These calculated values have been blurred a little, so none is exact

According to approximate HSE06, tin substituting for silicon paired with a Zr_Si substitution in quartz (SiO2) [P3221] (remark: the host may rearrange around Sn_Si–Zr_Si(-1)) has an energy gain upon Sn_Si(-1) + Zr_Si(0) → Sn_Si–Zr_Si(-1) of -0.35 eV.

At the approximate HSE06 level, the B vacancy in the first coordination shell of Be at a site normally held by B in zinc-blende BAs shows a binding energy (positive if they attract) (Be_B(-1) + v_B(0) + h⁺ → Be_B–v_B(0)) of 0.48 eV.

According to approximate HSE06, Ga substituting for Si with a single Cl atom replacing C as its nearest neighbour in 4H-SiC has a stabilization energy of the pair in Cl_C(-1) + Ga_Si(-1) → Cl_C–Ga_Si(-2) of 0.64 eV.

At the approximate HSE06 level, the S_Ge-V_Ge pair in diamond-cubic Ge [Fd-3m] shows a binding energy of the pair in charge state +1 of 1.72 eV.

According to approximate HSE06, the F_O-Mg_Al pair in theta-Al2O3 has a stabilization energy of the pair in F_O(-1) + Mg_Al(-1) → F_O–Mg_Al(-2) of 0.55 eV.

According to approximate HSE06, a single H interstitial with the H_i defect as its nearest neighbour in zinc-blende GaP has a neutral-state association energy of 2.53 eV.

At the approximate HSE06 level, the Mg_B substitutional defect paired with B at a site normally held by N at nearest-neighbour distance in bulk hexagonal BN (remark: B_N(+1) may not be converged) shows a binding energy of the pair in charge state +2 of 6.22 eV.

At the approximate HSE06 level, the nearest-neighbour configuration of one H atom in an interstitial position and Ti at a site normally held by Mg in B1 MgO shows a binding energy (positive if they attract) (Ti_Mg(+1) + H_i(-1) → Ti_Mg–H_i(0)) of 1.99 eV.